Within ML-r2SCAN+U+rVV10, MgGa₂FeCl₁₁ (space group P4₁22, no. 91) is found to have a mean electron effective mass of 41 m_e.
Within ML-r2SCAN, Li₃CeTe₃ (space group R3̄, no. 148) is found to have a mean electron effective mass of 15.4 m_e.
Cs₂HgSiTe₄ (space group I4̄2m, no. 121) was studied in ML-r2SCAN+rVV10, where its mean electron effective mass equals 0.39 m_e.
Within ML-r2SCAN+rVV10, C10H9NO5S (space group P-1) is found to have a mean electron effective mass of 7.1 m_e.
Fr₂LiEuF₆ (space group R3̄m, no. 166) was studied in ML-r2SCAN+rVV10, where its mean electron effective mass equals 31 m_e.
Within ML-r2SCAN, AcY₂ScUO₁₀ (space group P2₁/c, no. 14) is found to have a mean electron effective mass of 27.6 m_e.
Within ML-r2SCAN, Bi₂OF₄ (space group C2/c, no. 15) is found to have a mean electron effective mass of 1.27 m_e.
Within ML-r2SCAN+rVV10, La₁₂Lu₃InGa₈N₂₄ (space group Cm, no. 8) is found to have a mean electron effective mass of 0.96 m_e.
Within ML-r2SCAN, Cs₉VMo₃O₁₁F₁₀ (space group R3, no. 146) is found to have a mean electron effective mass of 18.3 m_e.
NaErWO₄(CO₄) (space group I4̄, no. 82) was studied in ML-r2SCAN, where its mean electron effective mass equals 3.1 m_e.
Cd₂(OH)₂FCl (space group P3m1, no. 156) was studied in ML-r2SCAN, where its mean electron effective mass equals 0.37 m_e.
Rb₃CeAc₂S₆ (space group P2₁, no. 4) was studied in ML-r2SCAN+rVV10, where its mean electron effective mass equals 15.2 m_e.